compound; space group; case; functional; remark; result
glassy Al18Si11.3Ta6O64.7; -; -; ML-r2SCAN meta-GGA; a learned potential made the glass; predicted band gap including tail states 3.90 eV
BaPd2O2; #141; point defect H_i; ML-DD-RSH-CAM; further charges may be stable; acceptor ionization energy (0/-1) 2.66 eV
glassy Al16.6Si15.8Sc4.4O63.2; -; -; ML-r2SCAN meta-GGA; a learned potential made the glass; predicted band gap including tail states 4.32 eV
ZrSi3Sn2Ge3O18; Pmmm; -; ML-HSE06 hybrid DFT; -; predicted electronic band gap 4.20 eV